Estimated by a model fitted to DFT

[surrogate HSE06] zircon (ZrSiO4), one Br atom in place of a host O atom with Re substituting for Si as its nearest neighbour (remark: shallow levels aren't counted): thermodynamic charge transition level (+2/+1) from the valence band = 3.69 eV
[ML-estimated HSE06] In0.5Ga0.5As, with In and Ga in alternate (001) planes (the real alloy is mostly random), Br on As's site next to Sb on Ga's site (remark: shallow levels aren't counted): ε(+4/+3) above the valence band maximum = 0.03 eV
[estimated HSE06] 2H-MoS2 (space group P63/mmc), Si on Mo's site next to Zr on Mo's site: binding energy of the pair in charge state -3 = -0.5 eV
[estimated HSE06] bixbyite In2O3, complex of the Sb-on-In substitution and substitutional F on the O site at nearest-neighbour separation: binding energy evaluated at mid-gap = -0.95 eV
[ML-estimated HSE06] wurtzite AlN, Co interstitial and W at a site normally held by Al side by side: E_B (neutral) = 1.5 eV
[surrogate HSE06] rutile TiO2, nearest-neighbor pair of an extra, interstitial Be atom and Ga replacing a Ti atom: binding energy (positive if they attract) (Ga_Ti(0) + Be_i(+2) → Ga_Ti–Be_i(+2)) = 0.24 eV
[surrogate HSE06] α-quartz SiO2, Ca_Si-Na_i complex: stabilization energy of the pair in Ca_Si(-2) + Na_i(+1) → Ca_Si–Na_i(-1) = 2.64 eV
[estimated HSE06] C (space group Fd-3m), Sn_C-K_i complex: association energy for Sn_C(0) + K_i(+1) + 2 e⁻ → Sn_C–K_i(-1) = 0.3 eV